# A fitted model's guesses for real and hypothetical materials (not calculations)

[ML-r2SCAN] SrMn2Al9 (P6/mmm): resistivity times mean free path along best axis = 19.8 ×10⁻¹⁶ Ω m²
[ML-r2SCAN+rVV10] La6Zn2As (C2/m): resistivity times mean free path along best axis = 22.9 ×10⁻¹⁶ Ω m²
[ML-r2SCAN] Au6CrBi2 (P-62m): resistivity times mean free path along best axis = 17.6 ×10⁻¹⁶ Ω m²
[ML-r2SCAN+rVV10] Ba2MgAg3Sb4 (P-4m2): resistivity times mean free path along best axis = 24.2 ×10⁻¹⁶ Ω m²
[ML-r2SCAN+rVV10] Sm8Sn2GeBi3 (C2): resistivity times mean free path along best axis = 34.8 ×10⁻¹⁶ Ω m²
[ML-r2SCAN] V4GaAsN2 (C2/m): resistivity times mean free path along best axis = 14.8 ×10⁻¹⁶ Ω m²
[ML-r2SCAN] Cu5Sc7Ga (Imm2): resistivity times mean free path along best axis = 21.0 ×10⁻¹⁶ Ω m²
[ML-r2SCAN] Sc2MgAlN (P4/mmm): resistivity times mean free path along best axis = 79 ×10⁻¹⁶ Ω m²
[ML-r2SCAN+rVV10] TiNbTe4 (P2/m): resistivity times mean free path along best axis = 14.7 ×10⁻¹⁶ Ω m²
[ML-r2SCAN] La2PdAuSi4 (Amm2): resistivity times mean free path along best axis = 19.5 ×10⁻¹⁶ Ω m²
[ML-r2SCAN] Ca6Au5 (Immm): resistivity times mean free path along best axis = 14.3 ×10⁻¹⁶ Ω m²
[ML-r2SCAN] Sr2B3Si2 (C2/m): resistivity times mean free path along best axis = 18.8 ×10⁻¹⁶ Ω m²
[ML-r2SCAN] ordered Ba2.5Sr0.5Ag (I4/mcm): resistivity times mean free path along best axis = 43.4 ×10⁻¹⁶ Ω m²
[ML-r2SCAN] La6Ir3Pd3PtSe4 (R-3m): resistivity times mean free path along best axis = 27.3 ×10⁻¹⁶ Ω m²
[ML-r2SCAN] Ba2Ag4Sn3In (P-4m2): resistivity times mean free path along best axis = 14.2 ×10⁻¹⁶ Ω m²
[ML-r2SCAN+rVV10] SrSn2Sb2 (I4/mmm): resistivity times mean free path along best axis = 14.9 ×10⁻¹⁶ Ω m²
[ML-r2SCAN] CaNi4Al6 (P-6m2): resistivity times mean free path along best axis = 7.9 ×10⁻¹⁶ Ω m²
[ML-r2SCAN] Ca2Co6As5 (I4/mmm): resistivity times mean free path along best axis = 14.5 ×10⁻¹⁶ Ω m²
[ML-r2SCAN] YRh4Ga3 (P4/mmm): resistivity times mean free path along best axis = 19.3 ×10⁻¹⁶ Ω m²
[ML-r2SCAN] Cr2Ni3Pt3 (Pmmm): resistivity times mean free path along best axis = 8.3 ×10⁻¹⁶ Ω m²
[ML-r2SCAN] ordered ScTe0.2S0.8 (R-3m): resistivity times mean free path along best axis = 12.2 ×10⁻¹⁶ Ω m²
[ML-r2SCAN] TaNb2Pt3 (Pmma): resistivity times mean free path along best axis = 8.7 ×10⁻¹⁶ Ω m²
[ML-r2SCAN] Y2VGaC (P4/mmm): resistivity times mean free path along best axis = 31.0 ×10⁻¹⁶ Ω m²
[ML-r2SCAN] Y2CdSn2 (P4/mbm): resistivity times mean free path along best axis = 27.0 ×10⁻¹⁶ Ω m²
[ML-r2SCAN] Sr6CaAgBIr4 (Cmmm): resistivity times mean free path along best axis = 21.1 ×10⁻¹⁶ Ω m²
[ML-r2SCAN] Sr3Pd7Sn2 (R-3m): resistivity times mean free path along best axis = 14.5 ×10⁻¹⁶ Ω m²
[ML-r2SCAN] Al6Tl16In8Ga3 (I-4m2): resistivity times mean free path along best axis = 16.6 ×10⁻¹⁶ Ω m²
[ML-r2SCAN+rVV10] Sr2BiGeS5 (Cmc2_1): resistivity times mean free path along best axis = 29.8 ×10⁻¹⁶ Ω m²
[ML-r2SCAN] YbPd2P2 (I4/mmm): resistivity times mean free path along best axis = 11.6 ×10⁻¹⁶ Ω m²
[ML-r2SCAN] Ca7La2CdC4S2 (P-6m2): resistivity times mean free path along best axis = 42.7 ×10⁻¹⁶ Ω m²
[ML-r2SCAN] Sc2Ti12Mn9Mo15 (Cccm): resistivity times mean free path along best axis = 12.2 ×10⁻¹⁶ Ω m²
[ML-r2SCAN] SrCaN (R-3m): resistivity times mean free path along best axis = 25.2 ×10⁻¹⁶ Ω m²